Machine-learning estimates for real and hypothetical materials (not simulated directly)

* Ti6VPd5 (Cmmm, orthorhombic): ML-r²SCAN plasma frequency along the direction where it is lowest 2.7 eV
* Mo2VZn2 (P4/mbm, tetragonal): ML-r²SCAN plasma frequency along the direction where it is lowest 2.6 eV
* Ta5Ru6Cu (Immm, orthorhombic): ML-r²SCAN plasma frequency along the direction where it is lowest 2.4 eV
* Y2Zn2Ga (Cmmm): ML-r²SCAN plasma frequency along the direction where it is lowest 3.8 eV
* MgCu3Zn3 (P6_3/m, hexagonal): ML-r²SCAN plasma frequency along the direction where it is lowest 6.8 eV
* LaIrPdSi2 (I-4m2, tetragonal): ML-r²SCAN plasma frequency along the direction where it is lowest 3.4 eV
* Ir2YGe4 (Immm, orthorhombic): ML-r²SCAN plasma frequency along the direction where it is lowest 2.9 eV
* NdZn2Al2 (I4/mmm, tetragonal): ML-r²SCAN plasma frequency along the direction where it is lowest 4.3 eV
* BaPt2Sn2 (C2/m, monoclinic): ML-r²SCAN plasma frequency along the direction where it is lowest 3.6 eV
* Y2Mg2Ga (Cmmm): ML-r²SCAN plasma frequency along the direction where it is lowest 2.8 eV
* Pd12Cu3Ag (P4/mmm, tetragonal): ML-r²SCAN plasma frequency along the direction where it is lowest 5.7 eV
* CaPdSb (Pnma, orthorhombic): ML-r²SCAN plasma frequency along the direction where it is lowest 3.1 eV
* SmTa26C27 (Cm, monoclinic): ML-r²SCAN plasma frequency along the direction where it is lowest 4.2 eV
* Hf2ZrAs2Pd6Au (P4/mmm, tetragonal): ML-r²SCAN plasma frequency along the direction where it is lowest 1.8 eV
* NiCu3Pd9 (C2/m, monoclinic): ML-r²SCAN plasma frequency along the direction where it is lowest 4.0 eV
* FeCo5Si3 (Cmcm, orthorhombic): ML-r²SCAN plasma frequency along the direction where it is lowest 2.7 eV
* IrPtRuSn (Pca2_1, orthorhombic): ML-r²SCAN plasma frequency along the direction where it is lowest 2.9 eV
* Mg2Ag5 (C2/c): ML-r²SCAN plasma frequency along the direction where it is lowest 6.7 eV
* Ag5NbAs (P4/mmm, tetragonal): ML-r²SCAN plasma frequency along the direction where it is lowest 3.1 eV
* AgPdBr2F4 (P-1, triclinic): ML-r²SCAN plasma frequency along the direction where it is lowest 0.5 eV
* BaMgAg5Sn (P4/mbm, tetragonal): ML-r²SCAN plasma frequency along the direction where it is lowest 4.1 eV
* Ge2Hf2Co3 (R-3m, rhombohedral): ML-r²SCAN plasma frequency along the direction where it is lowest 2.0 eV
* Ta3V2Ge3As5Rh2 (P1, triclinic): ML-r²SCAN plasma frequency along the direction where it is lowest 1.3 eV